crystal, space group, method, n at 589 nm
Cs3LiIrO4, No. 15, ML-r²SCAN shifted to the HSE06 gap, 2.02
KAgC2Cl8, No. 2, ML-r²SCAN shifted to the HSE06 gap + spin-orbit coupling, 1.84
Li2Se4O13, C2/m, ML-r²SCAN shifted to the HSE06 gap, 1.79
Si13H8AuN3S2, P21/c, ML-r²SCAN+rVV10 shifted to the HSE06 gap, 2.70
YF3, P63/mmc, ML-r²SCAN shifted to the HSE06 gap + spin-orbit coupling, 1.58
Sr3Bi2Se2S4, No. 166, ML-r²SCAN shifted to the HSE06 gap + spin-orbit coupling, 3.45
Ge12H12O7, No. 2, ML-r²SCAN+rVV10 shifted to the HSE06 gap, 2.22
RbTlCl4, No. 52, ML-r²SCAN+rVV10 shifted to the HSE06 gap, 1.80
Sr2SmSbO6, P21/c, ML-r²SCAN shifted to the HSE06 gap, 1.91
C12H12GdNaO12, No. 20, ML-r²SCAN+rVV10 shifted to the HSE06 gap, 1.72
CsFeNiO6, P312, ML-r²SCAN+U shifted to the HSE06 gap, 2.66
Ba(BF4)F, C2/c, ML-r²SCAN shifted to the HSE06 gap, 1.39